Machine-learning estimates, not calculations

Calculations on calcium in place of one hafnium atom paired with a hafnium vacancy in Hf0.5Zr0.5O2 in hafnia's polar orthorhombic form, with Hf and Zr in alternate (001) planes with estimated HSE06 (remark: shallow levels aren't counted) yield a transition level below conduction band (-3/-4) of 3.51 eV. With ML-HSE06, we obtain for a nearest-neighbor pair of an extra, interstitial nickel atom and gallium in place of one silicon atom in sinoite (Si2N2O) (remark: shallow levels aren't counted) an energy of the +1/0 transition below the conduction band bottom of 5.43 eV. Calculations on one Nb atom in place of a host Mo atom and Ga on the S sublattice side by side in 2H-MoS2 (space group P63/mmc) with ML-predicted HSE06 (remark: shallow levels aren't counted) yield an energy of the 0/-1 transition below the conduction band bottom of 0.58 eV. Calculations on a single Na atom replacing Si in the first coordination shell of an interstitial O atom in α-quartz SiO2 with estimated HSE06 (remark: shallow levels aren't counted) yield a ε(-2/-3) measured down from the conduction band edge of 2.8 eV. Calculations on a defect pair of P replacing Ca and an interstitial vanadium atom in fluorite CaF$_{2}$ with surrogate HSE06 (remark: shallow levels aren't counted) yield a charge-state transition level (+2/+1) under the CBM of 4.01 eV. Calculations on lithium substituting for aluminum paired with a missing aluminum atom in α-Al2O3 with surrogate HSE06 (remark: shallow levels aren't counted) yield an energy of the +1/0 transition below the conduction band bottom of 7.04 eV. With ML-predicted HSE06, we obtain for a La_Hf substitution paired with substitutional molybdenum on the silicon sublattice in zircon-type HfSiO4 (remark: shallow levels aren't counted) a -2/-3 thermodynamic level below the CBM of 0.38 eV.